Estimates for ideal, clean interfaces

1. Ti3SiC2(0001) (P6_3/mmc)/NbSe2(0001) (P6_3/mmc): ML-predicted r2SCAN+rVV10 ideal work of separation (W_sep) 3.34 J/m^2